Machine-learning estimates, not calculations

[surrogate r2SCAN+rVV10] NaBr (110) with a Pt (111) overlayer (remark: this method failed a lab check: work of separation): ideal work of separation (W_sep) = 0.7 J/m^2
[surrogate r2SCAN+rVV10] YAg (110) with a tetragonal YSi2 (001) overlayer: ideal work of separation (W_sep) = 2.3 J/m^2
[surrogate r2SCAN+rVV10] SiGe (110) with a Bi2Al4O9 (010) overlayer: ideal work of separation (W_sep) = 0.9 J/m^2
[surrogate r2SCAN+rVV10] I4/mmm Hf3Te2(001) on P63/mmc Nb2AlC(0001): ideal work of separation (W_sep) = 2.1 J/m^2
[surrogate r2SCAN+rVV10] ErMg (100) with a Ni3B (011) overlayer: ideal work of separation (W_sep) = 4 J/m^2
[surrogate r2SCAN+rVV10] Zr3Al3C5 (0001) with a Ti3Al (0001) overlayer: ideal work of separation (W_sep) = 3.1 J/m^2
[surrogate r2SCAN+rVV10] InGaO3 (0001) with a Zr3AlN (001) overlayer (remark: this method failed a lab check: work of separation): ideal work of separation (W_sep) = 3.7 J/m^2
[surrogate r2SCAN+rVV10] Bi2GeO5 (100) with a Ga2AsP (001) [zincblende (100)] overlayer: ideal work of separation (W_sep) = 1.5 J/m^2
[surrogate r2SCAN+rVV10] P63/mmc Ti(0001) on P42/mnm TaO2(100): ideal work of separation (W_sep) = 4.3 J/m^2
[surrogate r2SCAN+rVV10] Al (001) on top of Ti-terminated Ti5Si3 (10−11) (remark: this method has passed no lab check, and failed one on pairs that react): separation work = 3 J/m^2
[surrogate r2SCAN+rVV10] CaIn2P2 (0001) with a La2O2Te (101) overlayer: ideal work of separation (W_sep) = 0.8 J/m^2
[surrogate r2SCAN+rVV10] PdAs2 (100) with a Ru2B3 (10-11) overlayer: ideal work of separation (W_sep) = 2.4 J/m^2